compound & space group & system & functional & result \\
\hline
Gd$_2$TeS$_2$ & P-3m1, no. 164 & temperature: 300 & ML-r2SCAN+rVV10 & isotopically pure average lattice thermal conductivity at room temperature (r2SCAN, BTE) 3.9 W m⁻¹ K⁻¹ \\
InYO$_3$ & P6$_3$cm, no. 185 & at 300 K & ML-r²SCAN & lattice thermal conductivity κ$_l$ in the absence of isotopic disorder 12.6 W m⁻¹ K⁻¹ \\
GaCoO$_3$ & R3c, no. 161 & temperature: 300 & ML-r²SCAN & isotopically pure average lattice thermal conductivity at room temperature (r2SCAN, BTE) 27.8 W m⁻¹ K⁻¹ \\
CrLu$_6$O$_{12}$ & R-3, no. 148 & - & ML-r²SCAN & isotopically pure average lattice thermal conductivity at room temperature (r2SCAN, BTE) 2.59 W m⁻¹ K⁻¹ \\